To the reader: each result here is what a machine-learned model estimates the named functional would give, not a calculation or measurement. Some random noise has been added.

The ML-estimated r2SCAN number for the dopant segregation energy (positive if the dopant prefers the semiconductor interior to every interface site) of an extra vanadium atom between lattice sites at the boundary between Si(110) and a film of Nb2Se3 (relaxed from COD 2107255) (remark: an idealized interface) is about -1.9 eV.
In the case of the 1NN complex of an extra S atom between lattice sites with Mo substituting for Al in α-Al2O3, the binding energy (separated minus paired, all defects neutral) from ML-estimated HSE06 is 2.75 eV.
For a system consisting of the H_i defect at the interface of Si(110) with an overlayer of TiPt3 (remark: an idealized interface), the ML-estimated r2SCAN dopant segregation energy (positive if the dopant prefers the semiconductor interior to every interface site) is -1.19 eV.
The neutral complex binding energy for interstitial Nb adjacent to the Ge_Ga substitutional defect in wurtzite GaN, according to ML-estimated HSE06, is 0.7 eV.
With the ML-estimated HSE06 functional, the defect-pair binding energy (all species neutral, positive for attraction) for one Ta atom in an interstitial position with Ru on the Ga sublattice as its nearest neighbour in wurtzite GaN works out to 3.1 eV.
System: a single vanadium interstitial and an extra Na atom between lattice sites side by side in cuprite Cu2O; functional: ML-estimated HSE06; binding energy (cost of moving the two defects far apart, all species neutral): 1.5 eV.
